Estimates, from a fitted model

For each compound: ML-estimated lattice constant c [angstroms]; ML-estimated melting point [kelvin]; ML-estimated atomic volume Ω [Å³]
tetragonal La2Ti0.05Sb0.95O2 (space group I4/mmm, No. 139) = 16.04 1900 22.7
Ba3Nb2Zn0.5Cd0.5O9 (space group P-3m1) = 7.70 1900 14.06
Ho(GaGe)2 (space group P-3m1) = 6.74 1000 20.3
Mo0.929Ir0.019Al0.954Si1.098 (space group P6222) = 8.49 1900 14.12
Co0.22Na2Ni1.78O6Te (space group P63/mcm) = 12.35 1500 11.60
tetragonal Co2PrO2C (space group I4/mmm, No. 139) = 7.82 1600 12.27
CaAu0.68Cu0.32As (space group P63/mmc) = 9.43 1400 21.3
hexagonal TlAlY (space group P-62m, No. 189) = 4.822 1400 23.3